ML estimates for materials that may not exist

crystal; symmetry; theory; E(lowest non-FM order) − E(FM) [meV per magnetic atom]
manganese boride (Mn3B8); P63/mmc, hexagonal; ML-DFT (r2SCAN); -15
vanadium copper tin phosphide (VCu3Sn8P12); P1, triclinic; ML-DFT (r2SCAN); -6